Estimates for ideal, clean interfaces

| Crystal | Theory | Remark | Separation work [J/m2] |
|---|---|---|---|
| KDyS₂(10-14) [R-3m] covered by Nb₂C(201) [Pnma] | estimated r2SCAN+rVV10 | this method failed a lab check: work of separation | 1.54 |